Output of a DFT surrogate for materials that may not exist.

ML-r²SCAN+rVV10 run on CoY₂Si [Amm2, orthorhombic] finished: bulk modulus = 76 GPa
ML-DFT-r2SCAN run on Ra₅B₄O₁₀F₂ [C2/c, monoclinic], for T = 300 K finished: isotopically pure lattice thermal conductivity = 0.69 W/(m K)